These calculated values have been blurred a little, so none is exact

wurtzite ZnO, Ag on Zn's site next to N on O's site; approximate HSE06; binding energy (positive if they attract) (Ag_Zn(0) + N_O(+2) → Ag_Zn–N_O(+2)): 2.15 eV
α-Al2O3, Hf_Al substitution beside substitutional C on the Al sublattice; approximate HSE06 (remark: C_Al–Hf_Al(0) has rearranged away from the named sites); ε(+2/0) above the valence band maximum: 4.53 eV
HfZrO4 [Pc], Al on Zr's site next to Si on Hf's site, an ordered alloy; approximate HSE06 (remark: the host may rearrange around Al_Zr–Si_Hf(+1); the host may rearrange around Al_Zr–Si_Hf(+2)); transition level above valence band (+2/+1): 0.45 eV
In2O3, interstitial Sn atom with charge +4, bixbyite; approximate r2SCAN (remark: In r2SCAN a form with the displaced host atom further from the guest, or the host further rearranged, lies up to 0.9 eV below the lowest compact form; The r2SCAN search in 320 sites also met a path whose top is at only about 1.4 eV; The lowest form's or the saddle's largest moves, in the smaller cell and then in HSE06, add up to over 0.8 Å, so HSE06's value is less sure); diffusion barrier (in all three dimensions): 1.64 eV
wurtzite GaN [P63mc], first-neighbour pair formed by Sn on the Ga sublattice and Mg at a site normally held by Ga; approximate HSE06; association energy for Mg_Ga(-1) + Sn_Ga(+1) → Mg_Ga–Sn_Ga(0): 0.36 eV
m-HfO2, Nb on Hf's site next to interstitial O; approximate HSE06 (remark: Nb_Hf–O_i(+1) is lower with its parts further apart); transition level above valence band (+2/+1): 1.49 eV
hexagonal BN, B substituting for N as a nearest neighbour of Al substituting for B; approximate HSE06 (remark: Al_B–B_N(+4) may not be converged; Al_B–B_N(+3) may not be converged); transition level above valence band (+4/+3): 0.88 eV
garnet Y3Al5O12, Ge_int in the +2 charge state; approximate r2SCAN; migration energy (along [1 1 -1]): 0.95 eV
bixbyite Y2O3, vacant Y site beside an Al_Y substitution; approximate HSE06; energy lowering upon pairing, Al_Y(0) + v_Y(-3) → Al_Y–v_Y(-3): 0.16 eV
monoclinic Ga2O3, Al_Ga-Li_Ga complex; approximate HSE06; binding energy (positive if they attract) (between neutral defects): 0.33 eV
zinc-blende ZnSe [F-43m], Al substituting for Zn paired with an In_Zn substitution; approximate HSE06; binding energy in the neutral charge state: -0.15 eV
4H-SiC, one Mg atom in place of a host Si atom next to a single Mg atom replacing Si; approximate HSE06 (remark: Mg_Si–Mg_Si can rearrange into a lower defect); energy lowering upon pairing, Mg_Si(-2) + Mg_Si(-1) → Mg_Si–Mg_Si(-3): -0.58 eV